# Values estimated by a neural network

[ML-HSE06] ScSeBr [P2_1/c], (11-3) face, from the bulk band edges: ionization potential (IP) = 6.68 eV
[ML-r2SCAN+rVV10] La3CoSiS7 [P6_3], (11-20) face, from the bulk band edges: ionization potential (IP) = 3.31 eV
[ML-r2SCAN+rVV10] Rb2CrS2 [Immm], (103) face, from the bulk band edges: ionization potential (IP) = 2.98 eV
[ML-HSE06] Sr3AsP [C2/m], (100) face, from the bulk band edges: ionization potential (IP) = 3.40 eV